{"formula": "(01-12) U3Ge5Sn2 surface", "sg": "No. 166", "xc": "ML-r2SCAN", "E_ads(O) from r2SCAN [eV]": -1.50}
{"formula": "(100) YHf4Zr2TiN8 surface", "sg": "No. 5", "xc": "ML-r2SCAN", "E_ads(H) from r2SCAN [eV]": -0.59}
{"formula": "Ni7Si3", "sg": "C2/m", "case": "(101) surface", "xc": "ML-RPBE", "ΔE_CO* (RPBE) [eV]": -1.59}
{"formula": "K6Si5Ag4S15", "sg": "Aem2", "case": "(010) surface", "xc": "an ML model of the study of adsorption in HSE06 (starting from r2SCAN+rVV10's structures)", "CO adsorption energy (HSE06) [eV]": -0.20}
{"formula": "(100) Na2Ti5Se8 surface", "sg": "No. 12", "xc": "an ML model of the study of adsorption in HSE06+D4 (starting from r2SCAN's structures)", "energy change on hydrogen adsorption using the HSE06 hybrid functional with Grimme's D4 dispersion [eV]": 0.41}
{"formula": "(10-13) Ru3Zn2 surface", "sg": "No. 164", "xc": "an ML model of the study of adsorption in HSE06+D4 (starting from r2SCAN's structures)", "energy change on oxygen adsorption using the HSE06 hybrid functional with Grimme's D4 dispersion [eV]": -0.34}
{"formula": "(102) Cu3Be surface", "sg": "No. 123", "xc": "ML-r2SCAN", "E_ads(H) from r2SCAN [eV]": -0.41}
{"formula": "(081) Nb2CdIn surface", "sg": "No. 65", "xc": "ML-RPBE", "E_ads(N) from RPBE [eV]": -1.36}
{"formula": "(10-1) Cu2SnO5 surface", "sg": "No. 14", "xc": "ML-RPBE", "E_ads(Cl) from RPBE [eV]": 0.48}
{"formula": "(110) CuHf4S8 surface", "sg": "No. 216", "xc": "an ML model of the study of adsorption in HSE06+D4 (starting from r2SCAN's structures)", "adsorption energy E_ads of OH calculated using HSE06 with the D4 dispersion correction [eV]": -0.93}
{"formula": "Ti12Cl5O15", "sg": "C2/m", "case": "(11-1) surface", "xc": "ML-RPBE", "ΔE_CO* (RPBE) [eV]": -0.88}
{"formula": "(100) GeWO4 surface", "sg": "No. 65", "xc": "ML-r2SCAN", "r²SCAN adsorption energy of NH3 [eV]": -1.45}
{"formula": "La6MnAl12Zn2Sn9", "sg": "P2/m", "case": "(110) surface", "xc": "an ML model of the study of adsorption in HSE06+D4 (starting from r2SCAN's structures)", "adsorption energy E_ads of CO calculated using HSE06 with the D4 dispersion correction [eV]": -1.05}
{"formula": "(100) LaSbO4 surface", "sg": "No. 14", "xc": "ML-RPBE", "E_ads(H) from RPBE [eV]": 0.59}
{"formula": "(011) Au3Cd2In surface", "sg": "No. 13", "xc": "ML-r2SCAN", "E_ads(O) from r2SCAN [eV]": 1.43}
{"formula": "(101) SrAu6Sn2 surface", "sg": "No. 123", "xc": "ML-RPBE", "E_ads(H) from RPBE [eV]": 0.23}